# A fitted model's guesses for materials that may not exist

ML-DFT-r2SCAN predicts that La$_4$Ni$_3$C$_5$ [C2/m, No. 12] has a C$_{66}$ of 24.4 GPa.
ML-r2SCAN+rVV10 predicts that Sr$_8$InBi$_5$ [I$\bar{4}$, No. 82] has a C$_{66}$ of 14.0 GPa.
ML-DFT-r2SCAN gives strontium copper tellurate [P-1, no. 2] a C$_{66}$ of 41.3 GPa.
ML-DFT-r2SCAN gives Sr$_2$CuIn$_8$ [P4/mmm, No. 123] a C$_{66}$ of 22.8 GPa.
ML-DFT-r2SCAN gives CuCo$_3$Sn$_2$Te$_8$ [Imm2, No. 44] a C$_{66}$ of 30.2 GPa.
ML-DFT-r2SCAN predicts that LaRuAl$_4$ [Pmma, No. 51] has a C$_{66}$ of 85.1 GPa.
ML-r2SCAN+rVV10 gives neodymium hydroxychloride (Nd(OH)$_2$Cl) [Pnma, No. 62] a C$_{66}$ of 36.4 GPa.
ML-DFT-r2SCAN predicts that SrPd$_2$In$_3$ [Cmcm, No. 63] has a C$_{66}$ of 23.7 GPa.